Estimates for ideal, clean interfaces

cubic SrTl(111)/orthorhombic CsCuO(110) | ML-r²SCAN+rVV10 (remark: this method failed a lab check: work of separation) | W_sep 0.7 J m-2
hexagonal TaB₂(101̄1)/rhombohedral CdCN₂(011̄2) | ML-r²SCAN+rVV10 (remark: this method failed a lab check: work of separation) | W_sep 1.1 J m-2
cubic YbHg(100)/tetragonal TiAlN₂(110) [rock salt (100)] | ML-r²SCAN+rVV10 | W_sep 1.2 J m-2
Pbam Ca2SnO4(010) on Fm-3m RbCl(100) | ML-r²SCAN+rVV10 | W_sep 0.7 J m-2
Fm-3m Pt(110) on P63/mmc Pm(0001) | ML-r²SCAN+rVV10 | W_sep 4.9 J m-2
cubic NdB₆(111)/xenotime TbPO₄(110) | ML-r²SCAN+rVV10 (remark: this method failed a lab check: work of separation) | W_sep 1.3 J m-2
TiAl(101) on Al2SiO5(101) (andalusite structure) | ML-r²SCAN+rVV10 (remark: this method failed a lab check: a work of adhesion's change between two substrates) | W_sep 1.2 J m-2
rhombohedral CdCl₂(0001)/rhombohedral NaTmS₂(0001) | ML-r²SCAN+rVV10 | W_sep 0.3 J m-2
rhombohedral RbTmS₂(0001)/PbFCl-type LaSF(001) | ML-r²SCAN+rVV10 | W_sep 0.2 J m-2
cubic LaH₂(110)/hexagonal K₃P(101̄0) | ML-r²SCAN+rVV10 (remark: this method failed a lab check: work of separation) | W_sep 0.6 J m-2
Zr-terminated orthorhombic perovskite-type SrZrO₃(101) covered by In(101) | ML-r²SCAN+rVV10 (remark: this method failed a lab check: a work of adhesion's change between two substrates) | W_sep 0.7 J m-2
β-WP₂(010)/chalcopyrite AgGaTe₂(101) | ML-r²SCAN+rVV10 (remark: this method failed a lab check: work of separation) | W_sep 0.6 J m-2
kesterite Cu₂ZnGeTe₄(100)/hexagonal InN(112̄0) | ML-r²SCAN+rVV10 | W_sep 1 J m-2
hexagonal Zn(0001)/cubic CaTe(100) | ML-r²SCAN+rVV10 (remark: this method failed a lab check: work of separation) | W_sep 0.5 J m-2
I4/mmm In(110) on P4/nmm PrOI(001) | ML-r²SCAN+rVV10 (remark: this method failed a lab check: work of separation) | W_sep 0.2 J m-2
cubic MgAg(110)/orthorhombic InGaN₂(100) [wurtzite (11-20)] | ML-r²SCAN+rVV10 (remark: this method failed a lab check: work of separation) | W_sep 2.1 J m-2